Approximate values from a learned model for known or invented materials (not calculations).

ML-r2SCAN+rVV10 gives triclinic C12H12Br2CuN4O10 [P-1] an energy separation to the next conduction band of the same spin of 0.36 eV.

ML-DFT (r2SCAN) predicts that BaMn2Al9 [P6/mmm] has a longitudinal elastic wave velocity (v_l) of 6.26 km s⁻¹.